ZnTe(110)/CdP2(010) interface
functional: ML-r²SCAN+rVV10 with HSE06 band edges
VBO (ZnTe − CdP2): 0.0 eV

NiPd2Al2Si (space group P212121), neutral Ni vacancy, Ni-rich
functional: ML-DFT (r2SCAN)
defect formation energy: 1.5 eV

orthorhombic Cu2Ir6Al (space group Fmmm, orthorhombic), neutral missing Ir atom, Ir-rich conditions
functional: ML-DFT (r2SCAN)
defect formation energy: 1.1 eV

Re(0001) on HfSi(210) (FeB structure)
functional: ML-r²SCAN+rVV10
remark: this method failed a lab check
W_sep: 4.1 J m⁻²

double perovskite Sr2AlNbO6, diffusion of interstitial Sr, ion charge: 2, path: the easiest
functional: ML-r²SCAN on a learned potential's paths
migration barrier Em: 1.4 eV

amorphous Nb79Bi21 oxide
functional: ML-r²SCAN+rVV10
remark: a learned potential made the glass
material density: 5.1 g/cc

orthorhombic Tm3AlN (space group Amm2, orthorhombic)
functional: ML-DFT (r2SCAN)
remark: 4f levels left out
estimated electronic band gap: 0.0 eV

CdS0.375Te0.625/Cd0.0625Mg0.9375Se0.375Te0.625 on CdTe(001)
functional: ML-HSE06 + spin-orbit coupling
remark: this method failed a lab check
CBO (Cd0.0625Mg0.9375Se0.375Te0.625 − CdS0.375Te0.625): 1.0 eV

orthorhombic TlCeHfTe6 (space group Amm2, orthorhombic)
functional: ML-r²SCAN+rVV10
E_f: -0.9 eV atom⁻¹

monoclinic C4H2N4S4 (space group C2, monoclinic)
functional: ML-r²SCAN+rVV10
E_f: 0.2 eV atom⁻¹

monolayer MoTe2 on Pb(111)
functional: ML-r²SCAN+rVV10 with HSE06 band edges
remark: this method failed a lab check
Schottky barrier Φn: 0.4 eV

SmNbO4 (space group C2/c), (110) surface, from the bulk band edges
functional: ML-DFT (r2SCAN)
remark: 4f levels left out
E_vac − E_VBM: 5.5 eV

melt-quenched amorphous (SiO2)0.592(Sc2O3)0.183(TiO2)0.225
functional: an ML model of a learned potential
mass density ρm: 2.9 g/cc

Bi8Ga16MoS31 (space group P1), S migration by the interstitial mechanism, path: the easiest
functional: ML-r²SCAN on a learned potential's paths
migration barrier Em: 0.8 eV

CaRhIn (space group P42/mmc)
functional: ML-DFT (r2SCAN)
plasma frequency ωp: 4.1 eV

Y2O3 (space group Ia-3), Y migration by the vacancy mechanism, charge: 3, path: the easiest
functional: ML-r²SCAN on a learned potential's paths
migration barrier Em: 2.5 eV